Estimates, from a fitted model

Columns: ML-estimated lattice constant a [Å]; ML-estimated volume per atom [Å³]
cubic W3Ge (Pm-3n), 4.89 15.20
cubic Gd2.54CoMg2.46 (F-43m), 10.7 24.9
hexagonal GaDyIn (P-62m), 5.50 22.9
BaFe2As1.05P0.95 (I4/mmm), 3.94 19.28
cubic CoP2O4 (Fd-3m), 9.6 12.67
cubic Dy4.1CoMg0.9 (F-43m), 14.1 26.2
hexagonal Ce5Sn3Cl (P63/mcm), 9.5 29.2
cubic Na3SeF (Pm-3m), 4.43 18.48
cubic Ni0.49Cu0.51Co2S4 (Fd-3m), 9.9 14.97
tetragonal Cu5La8Mn4O21 (I4/m), 5.26 12.57
hexagonal SmTi5 (P6/mmm), 6.03 19.75
CeSb3 (Pm-3m), 4.62 27.9
TaZn2P3 (P63mc), 4.31 19.63
Nb5.4Co7.6 (R-3m), 5.42 13.42
cubic Hg4ZnIn2Te8 (F-43m), 7.8 32.8
cubic Ca3Ga2H12O12 (Ia-3d), 9.5 9.01
PRh (Pm-3m), 4.20 13.68
hexagonal CuPbSm (P63mc), 4.62 22.9
cubic Zn4TeO7 (F-43m), 7.9 11.20
tetragonal Sc2CdF8 (P4/mcc), 6.3 12.25
cubic MnSnPt0.8Ir0.2 (F-43m), 6.7 19.68
trigonal Sb4P2O7 (P-3m1), 6.6 17.53
FeCoO2 (R-3m), 3.09 10.48
tetragonal CoAsNi (P4/nmm), 3.68 12.15
tetragonal KAlTe2 (I-42d), 8.5 33.3
Ag2HgGeTe4 (I-42m), 6.4 30.8
rhombohedral Zr3Pd4 (R-3), 11.1 17.81
tetragonal Rb9GdTe6 (I4/m), 12.0 46.0
trigonal LuCrTeO6 (P-31c), 5.07 11.91
rhombohedral SrC2V2O2 (R3c), 5.42 11.66
tetragonal Sr2Cr3(SbO)2 (I4/mmm), 4.07 18.84
hexagonal V0.85Mo0.15Fe6Ge6 (P6/mmm), 5.06 13.26